- CuZn(110) on Si-ended Mo5Si3(110) (W5Si3 structure): ML-r2SCAN+rVV10 (remark: this method failed a lab check) work of adhesion (at most twice the metal's surface energy) 2.61 J/m²